Estimated by a model fitted to DFT

formula & space group & case & theory & remark & result \\
\hline
h-boron nitride & - & Co-Li pair (Co$_{\mathrm{i}}$–Li$_{\mathrm{B}}$) & surrogate HSE06 & - & E$_{b}$ (Li$_{\mathrm{B}}^{-1}$ + Co$_{\mathrm{i}}^{+1}$ → (Li$_{\mathrm{B}}$-Co$_{\mathrm{i}}$)$^{0}$, positive means attraction) 3.4 eV \\
bixbyite indium oxide & - & Mo-Ag pair (MoIn–AgIn) & ML-estimated HSE06 & shallow levels aren't counted & (+3/+2) defect level above the top of the valence band 0.11 eV \\
diamond cubic silicon & Fd$\bar{3}$m, #227 & interstitial vanadium atom next to substitutional F & ML-HSE06 & - & E$_{b}$ (E$_{F}$ at the VBM, positive means attraction) 0.42 eV \\
polar orthorhombic hafnium oxide & - & vacancy-assisted diffusion of substitutional Y on Hf sites, q=-5 & estimated HSE06 & - & migration barrier 2.72 eV \\
ordered Hf$_{0.5}$Zr$_{0.5}$O$_{2}$ & Pc, #7 & P-Be pair (PO–BeHf), ordered alloy structure & ML-predicted HSE06 & - & E$_{b}$ (Be$_{\mathrm{Hf}}^{-2}$ + P$_{\mathrm{O}}^{+3}$ → (Be$_{\mathrm{Hf}}$-P$_{\mathrm{O}}$)$^{+1}$, positive means attraction) 3.4 eV \\
2H-tungsten diselenide & P6$_{3}$/mmc, #194 & S-Mg pair (SSe–MgW) & ML-predicted HSE06 & - & E$_{b}$ (Mg$_{\mathrm{W}}^{-2}$ + S$_{\mathrm{Se}}^{0}$ → (Mg$_{\mathrm{W}}$-S$_{\mathrm{Se}}$)$^{-2}$, positive means attraction) 0.27 eV \\
hexagonal gallium nitride & - & S-Ba pair (SN–BaGa) & ML-estimated HSE06 & - & E$_{b}$ (Ba$_{\mathrm{Ga}}^{-1}$ + S$_{\mathrm{N}}^{+1}$ → (Ba$_{\mathrm{Ga}}$-S$_{\mathrm{N}}$)$^{0}$, positive means attraction) 0.52 eV \\
alpha-alumina & - & F-Al pair (FO–AlO) & ML-estimated HSE06 & - & E$_{b}$ (Al$_{\mathrm{O}}^{-1}$ + F$_{\mathrm{O}}^{+1}$ → (Al$_{\mathrm{O}}$-F$_{\mathrm{O}}$)$^{0}$, positive means attraction) 1.08 eV \\
4H-silicon carbide & - & S-N pair (SSi–NSi) & ML-predicted HSE06 & - & E$_{b}$ (N$_{\mathrm{Si}}^{+1}$ + S$_{\mathrm{Si}}^{+2}$ → (N$_{\mathrm{Si}}$-S$_{\mathrm{Si}}$)$^{+3}$, positive means attraction) -0.59 eV \\
tetragonal strontium titanate & - & vacancy-assisted diffusion of substitutional Te on O sites, q=0 & estimated r2SCAN & - & migration barrier 2.4 eV \\
Si3N4 & P63/m & Ga migration by the interstitial mechanism, β-phase, charge +3 & ML-predicted r2SCAN & - & migration barrier 0.1 eV \\
2H-molybdenum disulfide & - & Zr-Ti pair (ZrMo–TiMo) & estimated HSE06 & - & E$_{b}$ (Ti$_{\mathrm{Mo}}^{-1}$ + Zr$_{\mathrm{Mo}}^{-2}$ → (Ti$_{\mathrm{Mo}}$-Zr$_{\mathrm{Mo}}$)$^{-3}$, positive means attraction) -0.74 eV \\